Estimates, from a fitted model

Table. ML-estimated modulus of elasticity [GPa].
Ti$_{0.91}$In$_{0.09}$: 129
CNb$_{2}$: 287
SbNbRh$_{2}$O$_{8}$ (P4$_{2}$/mnm, #136): 234
Eu2Ir: 47.4
Ta$_{0.0182}$Nb$_{0.8908}$B$_{2}$: 537
GeNdW: 129
Zr$_{7}$Ta$_{3}$C$_{7}$O$_{3}$: 362
Ni$_{0.9}$Cr$_{0.1}$: 236
PrVSi$_{3}$ (P6$_{3}$/mmc, #194): 199
YGa3: 96
Ti$_{0.71}$Hf$_{0.29}$N: 441